Values estimated by a neural network for materials that may not exist (not calculations):

compound & space group & theory & r2SCAN gap with the coupling [eV] \\
\hline
tetragonal Na₂Bi₂O₂SeS & P4mm & ML-r2SCAN with spin–orbit coupling & 0.97 \\
Mo3SeF4Cl3 & P3m1 & ML-r2SCAN with spin–orbit coupling & 2.42 \\